an ML model of the study of adsorption in HSE06 (starting from r2SCAN+rVV10's structures) predicts that the orthorhombic Sr₅GeP₂ (010) surface in P2₁2₁2₁ has an E_ads of CO (HSE06) of -0.99 eV.